| compound | space group | case | theory | E_m [eV] |
|---|---|---|---|---|
| SnI₂ (tin diiodide) | Pnma | vacancy-mediated tin self-diffusion, ion charge: 2, path: the easiest | ML-HSE06 on a learned potential's paths | 0.95 |
| NiSbBO5 | C2/c | Ni migration by the vacancy mechanism, charge: 1, path: the easiest | ML-r2SCAN+U on a learned potential's paths | 2.05 |
| AlGe₃ | P4̄m2 | vacancy-mediated germanium self-diffusion, path: the easiest | ML-r2SCAN on a learned potential's paths | 0.36 |
| Pb₂Zr₃O₈ | C2/m | lead hopping between interstitial positions, ion charge: 2, path: the easiest | ML-HSE06 on a learned potential's paths | 0.51 |
| Rb₈Ta₆O₁₉ | I4/m | vacancy-mediated tantalum self-diffusion, ion charge: 2, path: the easiest | ML-HSE06 on a learned potential's paths | 2.21 |
| Ca₃MgGa₈O₁₆ | Pm | vacancy-mediated oxygen self-diffusion, ion charge: -2, path: the easiest | ML-HSE06 on a learned potential's paths | 0.80 |
| BaBiCuTe₃ | Cmcm | copper hopping between interstitial positions, ion charge: 1, path: the easiest | ML-HSE06 on a learned potential's paths | 0.44 |
| Zn₄Se₃Te | P4̄3m | tellurium hopping between interstitial positions, path: the easiest | ML-r2SCAN on a learned potential's paths | 0.33 |
| Mg₃TiPt₃Au | I4/mmm | vacancy-mediated gold self-diffusion, path: the easiest | ML-r2SCAN on a learned potential's paths | 1.23 |
| NiV2O6 | C2/m | Ni migration by the vacancy mechanism, charge: 2, path: the easiest | ML-HSE06 on a learned potential's paths | 1.08 |
| Co2Mg | I4/mcm | Co migration by the vacancy mechanism, path: the easiest | ML-r2SCAN on a learned potential's paths | 0.80 |
| Ta₃Hf | Fm3̄m | tantalum hopping between interstitial positions, path: the easiest | ML-r2SCAN on a learned potential's paths | 0.16 |
| Cs2In2(SeO3)3F2 | Cm | Cs migration by the vacancy mechanism, charge: 1, path: the easiest | ML-HSE06 on a learned potential's paths | 0.68 |
| AgAl3As2Se2 | P-4m2 | Ag migration by the vacancy mechanism, charge: 1, path: the easiest | ML-HSE06 on a learned potential's paths | 0.48 |
| CaSe (calcium monoselenide) | Fm3̄m | selenium hopping between interstitial positions, path: the easiest | ML-HSE06 on a learned potential's paths | 0.19 |
| LuO₂ | Pnma | vacancy-mediated oxygen self-diffusion, ion charge: -2, path: the easiest | ML-HSE06 on a learned potential's paths | 0.64 |
| LiBeSiAgO₄ | P1 | silicon hopping between interstitial positions, ion charge: 2, path: the easiest | ML-r2SCAN on a learned potential's paths | 1.36 |
| double perovskite Sr₂CoNbO₆ | Fm3̄m | strontium hopping between interstitial positions, ion charge: 2, path: the easiest | ML-HSE06 on a learned potential's paths | 1.57 |
| MgCuP | F4̄3m | vacancy-mediated magnesium self-diffusion, ion charge: 2, path: the easiest | ML-r2SCAN on a learned potential's paths | 0.76 |
| AgBiPdS₃ | P2₁2₁2₁ | vacancy-mediated palladium self-diffusion, ion charge: 1, path: the easiest | ML-r2SCAN on a learned potential's paths | 1.21 |
| Mg₂Co₅InB₂ | P4/mbm | vacancy-mediated cobalt self-diffusion, path: the easiest | ML-r2SCAN on a learned potential's paths | 1.79 |
| Ca₂SnO₄ (dicalcium stannate) | I4/mmm | vacancy-mediated oxygen self-diffusion, ion charge: -2, path: the easiest | ML-HSE06 on a learned potential's paths | 0.41 |
| Li₃PdTe₂ | Immm | vacancy-mediated lithium self-diffusion, path: the easiest | ML-r2SCAN on a learned potential's paths | 0.36 |
| Y₂TeSe₂ | R3̄m | vacancy-mediated tellurium self-diffusion, ion charge: 2, path: the easiest | ML-HSE06 on a learned potential's paths | 1.81 |
| Ba₅Sn₂P₆ | Pbam | phosphorus hopping between interstitial positions, path: the easiest | ML-HSE06 on a learned potential's paths | 0.96 |
| CuCrO₄ (copper chromate) | P2/c | vacancy-mediated oxygen self-diffusion, ion charge: -2, path: the easiest | ML-HSE06 on a learned potential's paths | 0.71 |
| Ag3GaSiO5 | P-4 | Si migration by the vacancy mechanism, charge: 2, path: the easiest | ML-HSE06 on a learned potential's paths | 2.06 |
| Zn₄SeS₃ | P4̄3m | zinc hopping between interstitial positions, ion charge: 2, path: the easiest | ML-HSE06 on a learned potential's paths | 0.63 |
| Y₂O₃ (yttrium(III) oxide) | Fddd | vacancy-mediated oxygen self-diffusion, ion charge: -2, path: the easiest | ML-HSE06 on a learned potential's paths | 0.93 |
| ZnCo2O4 | Imma | Zn migration by the vacancy mechanism, charge: 2, path: the easiest | ML-r2SCAN on a learned potential's paths | 0.43 |
| MgO (magnesia) | P6₃mc | vacancy-mediated magnesium self-diffusion, ion charge: 2, path: the easiest | ML-r2SCAN on a learned potential's paths | 1.23 |
| Ce₂Pd₃Ge₅ | Ibam | palladium hopping between interstitial positions, path: the easiest | ML-r2SCAN on a learned potential's paths | 0.49 |